Estimated by a model fitted to DFT

estimated r2SCAN+rVV10 gives CoSn2(110) grown on Sr(10-10) an ideal work of separation of 1.8 J/m^2. estimated r2SCAN+rVV10 predicts that Ru(0001) on Nb-terminated NbB2(0001) (remark: this method has passed no lab check, and failed one on pairs that react) has an ideal work of separation of 6.1 J/m^2. estimated r2SCAN+rVV10 gives bcc W(111) grown on ε-GaSe(0001) (remark: this method failed a lab check: work of separation) an ideal work of separation of 1.4 J/m^2. estimated r2SCAN+rVV10 gives Y5Si3(0001) grown on Re(0001) an ideal work of separation of 3.5 J/m^2. estimated r2SCAN+rVV10 gives Ca2Ge(011) grown on BeSe(110) an ideal work of separation of 0.8 J/m^2. estimated r2SCAN+rVV10 gives NbAs(101) grown on NdB6(111) an ideal work of separation of 1.7 J/m^2. estimated r2SCAN+rVV10 predicts that Pb(100) grown on TiP2S6(110) (remark: this method failed a lab check: work of separation) has an ideal work of separation of 0.4 J/m^2. estimated r2SCAN+rVV10 gives ZrB2(11-20) grown on Er(10-10) an ideal work of separation of 4.1 J/m^2. estimated r2SCAN+rVV10 gives Ru(10-10) grown on HfS2(0001) (remark: this method failed a lab check: work of separation) an ideal work of separation of 1.6 J/m^2. estimated r2SCAN+rVV10 predicts that TiAlN2(001) [rock salt (100)] grown on Ge4As2Te7(0001) (remark: this method failed a lab check: work of separation) has an ideal work of separation of 1.1 J/m^2. estimated r2SCAN+rVV10 predicts that PtCoO2(11-20) grown on Ta2B(101) has an ideal work of separation of 4.4 J/m^2. estimated r2SCAN+rVV10 gives Pbcm TlF(100) on Fm-3m NdN(100) an ideal work of separation of 0.6 J/m^2. estimated r2SCAN+rVV10 predicts that TbHg(100) grown on PdCoO2(0001) has an ideal work of separation of 5.3 J/m^2. estimated r2SCAN+rVV10 predicts that TiSi(110) grown on CdP2(110) (remark: this method failed a lab check: work of separation) has an ideal work of separation of 1.5 J/m^2. estimated r2SCAN+rVV10 predicts that BaCO3(101) grown on CaCN2(01-12) has an ideal work of separation of 0.6 J/m^2. estimated r2SCAN+rVV10 gives OsSi(100) grown on AgI(100) an ideal work of separation of 1.5 J/m^2. estimated r2SCAN+rVV10 gives Fm-3m NaCl(100) on Pnma BaCeO3(010) an ideal work of separation of 0.5 J/m^2. estimated r2SCAN+rVV10 gives Al(100) grown on Ir(111) an ideal work of separation of 5.5 J/m^2. estimated r2SCAN+rVV10 predicts that Ir(100) grown on CuRhO2(10-11) (remark: this method failed a lab check: work of separation) has an ideal work of separation of 3.1 J/m^2. estimated r2SCAN+rVV10 predicts that Fd-3m TiW(110) [bcc (110)] on Fd-3m ZrW2(110) has an ideal work of separation of 4.8 J/m^2. estimated r2SCAN+rVV10 gives PbZrO3(001) grown on CaS(100) an ideal work of separation of 1.7 J/m^2. estimated r2SCAN+rVV10 predicts that Ba3SnO(100) grown on Nd2O2Se(01-11) (remark: this method failed a lab check: work of separation) has an ideal work of separation of 1 J/m^2. estimated r2SCAN+rVV10 gives BaMoO3(110) grown on BaZrN2(001) (remark: this method failed a lab check: work of separation) an ideal work of separation of 0.7 J/m^2. estimated r2SCAN+rVV10 predicts that Pm-3n V3Si(110) on P-43m Cu3TaS4(110) (remark: this method failed a lab check: work of separation) has an ideal work of separation of 2.7 J/m^2.